ML estimates for known or invented materials (not calculations).

rhombohedral Pb3GeI8 (R-3m, no. 166) by ML-r2SCAN+rVV10 → m_h 1.28 m0
triclinic V3Ba8SbN12 (P-1, no. 2) by ML-r²SCAN → m_h 5.5 m0
Tl2ReBr5F (I4mm) by ML-r2SCAN+rVV10 → m_h 2.22 m0
monoclinic Li3W4O24P5 (Cc, no. 9) by ML-r2SCAN+U → m_h 6.9 m0